A fitted model's guesses for materials that may not exist (not first-principles results).

[ML-r2SCAN+rVV10 with HSE06 band edges] fcc Cu(100) on rhombohedral YOF(0001) (remark: this method failed a lab check): electron barrier = 2.93 eV
[ML-r2SCAN+rVV10 with HSE06 band edges] B2 NdHg(100) on cubic Rb2PtCl6(111) (remark: this method failed a lab check; 4f levels left out): electron barrier = 0.36 eV
[ML-r2SCAN+rVV10 with HSE06 band edges] face-centered cubic Pt(100) on rhombohedral RbDyS2(10-14) (remark: this method failed a lab check; 4f levels left out): electron barrier = 1.15 eV
[ML-r2SCAN+rVV10 with HSE06 band edges] orthorhombic Pd7Se4(010) on tetragonal AgGaS2(101) (remark: this method failed a lab check): electron barrier = 1.17 eV
[ML-r2SCAN+rVV10 with HSE06 band edges] trigonal V6C5(10-12) on orthorhombic InOF(101) (remark: this method failed a lab check): electron barrier = -0.26 eV
[ML-r2SCAN+rVV10 with HSE06 band edges] fcc Cu(111) on tetragonal ZnSiAs2(110) (remark: this method failed a lab check): electron barrier = 0.93 eV
[ML-r2SCAN+rVV10 with HSE06 band edges] TiSi2(010) (Cmcm) on orthorhombic Ba2PdF6(100) (remark: this method failed a lab check): electron barrier = 1.13 eV
[ML-r2SCAN+rVV10 with HSE06 band edges] P4/mmm TiAlN2(001) [rock salt (100)] on F-43m InP(110) (remark: this method failed a lab check): electron barrier = 0.37 eV
[ML-r2SCAN+rVV10 with HSE06 band edges] α-Ti3AlC2(0001) on orthorhombic SrZrO3(001) (remark: this method failed a lab check): electron barrier = 0.47 eV
[ML-r2SCAN+rVV10 with HSE06 band edges] Pm-3m Ni3Ge(110) on C2/m Ga2O3(100) (remark: this method failed a lab check): electron barrier = 0.35 eV
[ML-r2SCAN+rVV10 with HSE06 band edges] Im-3m Cr(100) on P42/mnm MgF2(101) (remark: this method failed a lab check): electron barrier = 2.50 eV
[ML-r2SCAN+rVV10 with HSE06 band edges] hexagonal Tc(10-10) on AlSe(0001) (P-6m2) (remark: this method failed a lab check): electron barrier = 0.62 eV
[ML-r2SCAN+rVV10 with HSE06 band edges] Fm-3m Cu(111) on Pnnm FeSe2(101) (remark: this method failed a lab check): electron barrier = 1.07 eV
[ML-r2SCAN+rVV10 with HSE06 band edges] monoclinic NbSb2(10-1) on monoclinic ZrSe3(001) (remark: this method failed a lab check): electron barrier = 0.34 eV
[ML-r2SCAN+rVV10 with HSE06 band edges] Pbcn Mo2C(010) on Fm-3m CdO(100) (remark: this method failed a lab check): electron barrier = -1.07 eV
[ML-r2SCAN+rVV10 with HSE06 band edges] Pm-3m MgPd(110) on F-43m BeTe(110) (remark: this method failed a lab check): electron barrier = 1.34 eV